Estimated by a model fitted to DFT

## 2H-MoS2 (P63/mmc), Se on S's site next to interstitial Li
ML-predicted HSE06 results
binding energy (positive if they attract) (Fermi level at the valence band's top): -0.08 eV

## anatase titania (I4_1/amd), I dopant on an O site next to a Lu dopant on a Ti site
surrogate HSE06 results
remark: shallow levels aren't counted
transition level below conduction band (+2/0): 2.3 eV

## wurtzite ZnO (P63mc), Re on Zn's site next to interstitial Fe
estimated HSE06 results
remark: shallow levels aren't counted
transition level above valence band (+4/+3): 0.41 eV

## 4H-silicon carbide, Sr dopant on a C site next to a vanadium dopant on a Si site
ML-predicted HSE06 results
remark: shallow levels aren't counted
transition level above valence band (+1/0): 1.34 eV

## diamond-cubic silicon (Fd-3m), Cr hopping between interstitial positions, q=+2
surrogate HSE06 results
migration barrier: 0.9 eV

## A-type lanthanum(III) oxide, N dopant on an O site next to Fe at an interstitial site
ML-HSE06 results
remark: shallow levels aren't counted
transition level below conduction band (+2/+1): 3.36 eV

## wurtzite AlN (P63mc), Te on N's site next to interstitial H
ML-estimated HSE06 results
binding energy (positive if they attract) (between neutral defects): 3.98 eV

## cuprite dicopper oxide, Be dopant on a Cu site next to Na at an interstitial site
ML-predicted HSE06 results
binding energy (positive if they attract) (Be_Cu(0) + Na_i(+1) → Be_Cu–Na_i(+1)): 0.14 eV

## HfSiO4 (I41/amd), Ge on Hf's site next to Te on O's site
surrogate HSE06 results
remark: shallow levels aren't counted
transition level below conduction band (+4/+2): 6.44 eV

## zinc-blende aluminum arsenide (F-43m), vacancy-mediated B diffusion on the Al sublattice, q=-3
surrogate HSE06 results
migration barrier: 2.21 eV

## monoclinic hafnium dioxide (P2_1/c), Fe dopant on a Hf site next to a N dopant on an O site
ML-HSE06 results
binding energy (positive if they attract) (Fermi level at the host's own trapped hole's level): 0.64 eV

## α-aluminium oxide, Cu dopant on an Al site next to a Zn dopant on an Al site
estimated HSE06 results
binding energy (positive if they attract) (between neutral defects): 0.4 eV

## Si2N2O (disilicon dinitride oxide) (Cmc2_1), Ag dopant on a Si site next to a Se dopant on an O site
ML-HSE06 results
binding energy (positive if they attract) (Fermi level at mid-gap): 1.61 eV

## monoclinic zirconium oxide (P2_1/c), Te dopant on an O site next to Cr at an interstitial site
ML-predicted HSE06 results
binding energy (positive if they attract) (Te_O(0) + Cr_i(+3) → Te_O–Cr_i(+3)): 0.55 eV

## rhombohedral perovskite lanthanum aluminum oxide, Ge dopant on an Al site next to a Mg dopant on an Al site
surrogate HSE06 results
binding energy (positive if they attract) (Ge_Al(+1) + Mg_Al(+1) → Ge_Al–Mg_Al(+2)): 0.02 eV

## C-type scandium(III) oxide, Ge dopant on a Sc site next to a Se dopant on an O site
ML-predicted HSE06 results
remark: shallow levels aren't counted
transition level above valence band (+1/-1): 4.08 eV

## GaN (P63mc), P migration by the interstitial mechanism, wurtzite, charge +1
ML-predicted r2SCAN results
migration barrier: 1.21 eV

## c-indium sesquioxide, Hf dopant on an In site next to Ni at an interstitial site
ML-estimated HSE06 results
binding energy (positive if they attract) (Hf_In(+1) + Ni_i(+1) → Hf_In–Ni_i(+2)): -0.47 eV

## beta-Ga2O3 (C2/m), B on Ga's site next to Ca on Ga's site
ML-HSE06 results
binding energy (positive if they attract) (between neutral defects): 0.91 eV

## zinc-blende gallium(III) phosphide (F-43m), W dopant on a Ga site next to a Ga monovacancy
ML-HSE06 results
remark: shallow levels aren't counted
transition level above valence band (+1/0): 0.37 eV

## rock-salt magnesia, In dopant on a Mg site next to Cl at an interstitial site
estimated HSE06 results
binding energy (positive if they attract) (In_Mg(+1) + Cl_i(-1) → In_Mg–Cl_i(0)): 0.65 eV

## garnet Y3Al5O12 (Ia-3d), As hopping between interstitial positions, q=+3
ML-predicted r2SCAN results
migration barrier: 1.23 eV

## quartz (silicon dioxide) (P3_221), Ga dopant on a Si site next to a Sr dopant on a Si site
ML-HSE06 results
remark: shallow levels aren't counted
transition level above valence band (+2/+1): 0.14 eV

## rutile stannic oxide (P4_2/mnm), Ta hopping between interstitial positions, q=+1
surrogate r2SCAN results
migration barrier: 1.65 eV